Machine-learning estimates, not calculations

We ran ML-HSE on the Sc-K pair (Sc_Al–K_i) in wurtzite aluminium nitride (P63mc) and found that its binding energy (positive means attraction) for neutral pair from neutral constituents is 0.35 eV.

We ran ML-estimated HSE on the Ba-Fe pair (Ba_Si–Fe_Si) in quartz (silicon(IV) oxide) (P3221) (remark: shallow levels aren't counted) and found that its (+1/+2) CTL above the VBM is 0.52 eV.

When the Ag-Ta pair (Ag_Ge–Ta_Ge) in argutite (germanium oxide) is calculated with ML-HSE (remark: shallow levels aren't counted), the (-1/0) CTL above the VBM is 1.17 eV.

When the Mo-Cu pair (Mo_W–Cu_i) in 2H-tungsten(IV) selenide is calculated with estimated HSE (remark: shallow levels aren't counted), the (0/+1) CTL above the VBM is 1.35 eV.

When the Cl-W pair (Cl_As–W_Al) in zinc blende aluminium arsenide (F-43m) is calculated with ML-predicted HSE (remark: shallow levels aren't counted), the (+1/+2) CTL above the VBM is 0.8 eV.

When the Ca-H pair (Ca_Hf–H_i) in ordered Hf0.5Zr0.5O2 (Pc) (modeled as an ordered alloy) is calculated with ML-estimated HSE (remark: shallow levels aren't counted), the (-1/+1) CTL above the VBM is 0.98 eV.

We ran ML-HSE on the B-N pair (B_In–N_O) in bixbyite indium sesquioxide (Ia-3) and found that its binding energy (positive means attraction) for B_In[0] + N_O[-1] -> (B_In-N_O)[-1] is 0.28 eV.

We ran ML-predicted HSE on the C-O pair (C_As–O_i) in CuAu-I ordered In0.5Ga0.5As (modeled as an ordered alloy) and found that its binding energy (positive means attraction) for C_As[-1] + O_i[0] -> (C_As-O_i)[-1] is 0.55 eV.